Machine-learning estimates, not calculations

According to ML-estimated r²SCAN, Bi migration by the interstitial mechanism in SiC [F-43m] (3C, charge -1) has a migration barrier of 1.91 eV.